InAs/ZnMgTe (81.25% Zn) heterojunction, pseudomorphic on GaSb(001) by ML-HSE06 + SOC (remark: this method failed a lab check) → hole barrier from InAs into Zn0.8125Mg0.1875Te 0.21 eV
AlAs0.1875P0.5Sb0.3125/In0.25Ga0.75As0.6875P0.3125 heterojunction, pseudomorphic on Zn0.03Cd0.97S(001) by ML-HSE06 + SOC (remark: this method failed a lab check) → hole barrier from AlAs0.1875P0.5Sb0.3125 into In0.25Ga0.75As0.6875P0.3125 -0.18 eV
InAs/InGaAs (37.5% In) heterojunction, pseudomorphic on InP(001) by ML-HSE06 + SOC (remark: this method failed a lab check) → hole barrier from InAs into In0.375Ga0.625As 0.09 eV
InAlSb (18.75% In)/AlGaSb (75% Al) heterojunction, pseudomorphic on In0.625Al0.375As(001) by ML-HSE06 + SOC (remark: this method failed a lab check) → hole barrier from In0.1875Al0.8125Sb into Al0.75Ga0.25Sb 0.03 eV
In0.0625Ga0.9375As0.75Sb0.25/Zn0.5625Mg0.4375Se on In0.625Al0.375As(001) by ML-HSE06 + SOC (remark: this method failed a lab check) → hole barrier from In0.0625Ga0.9375As0.75Sb0.25 into Zn0.5625Mg0.4375Se 1.51 eV
AlGaN (87.5% Al)/InGaN (12.5% In) heterojunction, pseudomorphic on GaN(0001) by ML-HSE06 + SOC (remark: this method failed a lab check) → hole barrier from Al0.875Ga0.125N into In0.125Ga0.875N -0.65 eV
In0.9375Ga0.0625As/In0.625Ga0.375As on Zn0.375Cd0.625S(001) by ML-HSE06 + SOC (remark: this method failed a lab check) → hole barrier from In0.9375Ga0.0625As into In0.625Ga0.375As 0.09 eV
In0.5625Al0.25Ga0.1875As/In0.5Al0.5As0.5P0.5 on InP(001) by ML-HSE06 + SOC (remark: this method failed a lab check) → hole barrier from In0.5625Al0.25Ga0.1875As into In0.5Al0.5As0.5P0.5 0.27 eV
Ge/Si0.75Ge0.125Sn0.125 heterojunction, pseudomorphic on Si0.5Ge0.5(001) by ML-HSE06 + SOC (remark: this method failed a lab check) → hole barrier from Ge into Si0.75Ge0.125Sn0.125 0.45 eV
CdMgTe (31.25% Cd)/CdTe heterojunction, pseudomorphic on CdTe(001) by ML-HSE06 + SOC (remark: this method failed a lab check) → hole barrier from Cd0.3125Mg0.6875Te into CdTe -0.43 eV
InAlSb (6.25% In)/InAs heterojunction, pseudomorphic on In0.25Al0.75Sb(001) by ML-HSE06 + SOC (remark: this method failed a lab check) → hole barrier from In0.0625Al0.9375Sb into InAs 0.07 eV
In0.5625Al0.4375As0.375Sb0.625/AlSb on GaSb(001) by ML-HSE06 + SOC (remark: this method failed a lab check) → hole barrier from In0.5625Al0.4375As0.375Sb0.625 into AlSb 0.10 eV
In0.4375Al0.3125Ga0.25P/Zn0.9375Cd0.0625S0.125Se0.875 heterojunction, pseudomorphic on GaP(001) by ML-HSE06 + SOC (remark: this method failed a lab check) → hole barrier from In0.4375Al0.3125Ga0.25P into Zn0.9375Cd0.0625S0.125Se0.875 0.30 eV
In0.6875Ga0.3125As/InAs0.5625P0.4375 on InP(001) by ML-HSE06 + SOC (remark: this method failed a lab check) → hole barrier from In0.6875Ga0.3125As into InAs0.5625P0.4375 0.14 eV
In0.125Al0.0625Ga0.8125As/InAlAs (31.25% In) heterojunction, pseudomorphic on GaAs(001) by ML-HSE06 + SOC (remark: this method failed a lab check) → hole barrier from In0.125Al0.0625Ga0.8125As into In0.3125Al0.6875As 0.26 eV
In0.125Al0.875As0.375P0.625/Al0.5625Ga0.4375P on GaAs(110) by ML-HSE06 + SOC (remark: this method failed a lab check) → hole barrier from In0.125Al0.875As0.375P0.625 into Al0.5625Ga0.4375P -0.05 eV
GaSb/Al0.9375Ga0.0625As0.0625Sb0.9375 heterojunction, pseudomorphic on InP(001) by ML-HSE06 + SOC (remark: this method failed a lab check) → hole barrier from GaSb into Al0.9375Ga0.0625As0.0625Sb0.9375 0.48 eV
GaAs0.1875Sb0.8125/Hg0.1875Cd0.8125S0.8125Te0.1875 on In0.125Al0.875As(001) by ML-HSE06 + SOC (remark: this method failed a lab check) → hole barrier from GaAs0.1875Sb0.8125 into Hg0.1875Cd0.8125S0.8125Te0.1875 1.41 eV
InAsP (62.5% P)/AlGaSb (62.5% Al) heterojunction, pseudomorphic on InP(001) by ML-HSE06 + SOC (remark: this method failed a lab check) → hole barrier from InAs0.375P0.625 into Al0.625Ga0.375Sb -0.82 eV
Al0.5Ga0.5As0.3125P0.6875/CdMgS (62.5% Cd) heterojunction, pseudomorphic on GaAs(001) by ML-HSE06 + SOC (remark: this method failed a lab check) → hole barrier from Al0.5Ga0.5As0.3125P0.6875 into Cd0.625Mg0.375S 1.37 eV
In0.3125Al0.6875As0.0625P0.9375/In0.6875Ga0.3125As0.125P0.875 on AlAs0.75P0.25(001) by ML-HSE06 + SOC (remark: this method failed a lab check) → hole barrier from In0.3125Al0.6875As0.0625P0.9375 into In0.6875Ga0.3125As0.125P0.875 -0.51 eV
InGaSb (12.5% In)/InAlAs (50% In) heterojunction, pseudomorphic on In0.4375Ga0.5625As(001) by ML-HSE06 + SOC (remark: this method failed a lab check) → hole barrier from In0.125Ga0.875Sb into In0.5Al0.5As 1.26 eV
Zn0.4375Cd0.125Mg0.4375S0.125Se0.8125Te0.0625/SiGe (18.75% Ge) heterojunction, pseudomorphic on InP(001) by ML-HSE06 + SOC (remark: this method failed a lab check) → hole barrier from Zn0.4375Cd0.125Mg0.4375S0.125Se0.8125Te0.0625 into Si0.8125Ge0.1875 -1.24 eV
AlPSb (56.25% Sb)/In0.125Al0.875As0.6875Sb0.3125 heterojunction, pseudomorphic on InP(001) by ML-HSE06 + SOC (remark: this method failed a lab check) → hole barrier from AlP0.4375Sb0.5625 into In0.125Al0.875As0.6875Sb0.3125 0.01 eV